ML estimates for known or invented materials (not first-principles results):

Task: estimate the ML-r2SCAN meta-GGA result for GdB2 on AlGaN2(0001).
Answer: specific interface energy γi 0.0 J m⁻²

Q: What does ML-r2SCAN meta-GGA give for a film of ZrOs on ZnS(001)?
A: The specific interface energy γi is 0.3 J m⁻².

Task: estimate the ML-r2SCAN meta-GGA result for a film of NbIr₃ on BeTe(110).
Answer: specific interface energy γi 1.5 J m⁻²

Task: estimate the ML-r2SCAN meta-GGA result for a film of W₂B on SiGe(110).
Answer: specific interface energy γi 1.7 J m⁻²